Machine-learning estimates for materials that may not exist (not calculations)

Within an ML model of a dielectric-dependent hybrid with spin–orbit coupling, a SrTiO3/YAl0.5Lu0.5O3 heterostructure grown on PbSn0.5Ti0.5O3(001) (remark: this method failed a lab check) is found to have a hole barrier from the first layer into the second of 0.1 eV.